To the reader: each result here is what a machine-learned model estimates the named functional would give, not a calculation or measurement. Some random noise has been added.

For a complex of one vacancy and two Bi and one Al on adjoining lattice sites in diamond cubic silicon (Fd-3m), the total neutral-cluster binding energy at the estimated hybrid DFT (HSE06) level of theory is about 5.2 eV.
The value we adopt for the estimated hybrid DFT (HSE06) interstitial trapping energy (energy before capture minus energy after, neutral charge states throughout) of the defect in Ge made by adding interstitial hydrogen to the vacancy-centred Al4V cluster is 1.9 eV.
The short answer is that the estimated hybrid DFT (HSE06) binding energy (positive if they attract) (between neutral defects) for the Zr interstitial neighboring the Nb interstitial in diamond-cubic Ge is 1.9 eV.
Method: estimated hybrid DFT (HSE06); property: E_b (neutral defects, energy cost of separating the pair); structure: Nb on a lattice site complexed with Sn on a lattice site (NbSi–SnSi) in diamond cubic silicon (Fd-3m); value: 0.9 eV.
We consider Sn on Ge's site next to interstitial N in diamond-cubic Ge (Fd-3m), for which the estimated hybrid DFT (HSE06) E<sub>bind</sub> (neutral pair from neutral constituents, energy cost of separating the pair) is about 0.89 eV.
